Estimates from a network trained on simulations for materials that may not exist.

When triclinic CaMn(ClAsO$_4$)$_2$·2H$_2$O in P$\bar{1}$ is calculated with ML-r2SCAN+U+rVV10, the electron band mass is 0.5 m_e.
We ran ML-r2SCAN with HSE06 band edges on interstitial H in AgCu3O2 in R-3m (remark: further charges may be stable) and found that its (+1/0) CTL above the VBM is 1.3 eV.
When monoclinic KS$_4$ in C2 is calculated with ML-r2SCAN+rVV10, the ΔE$_f$ is -0.5 eV per atom.
When the (112) surface plane of tetragonal BiOS in I4/mmm is calculated with an ML model of the study of adsorption in HSE06+D4 (starting from r2SCAN's structures), the energy of adsorption of CO from the D4-corrected HSE06 hybrid functional is -0.6 eV.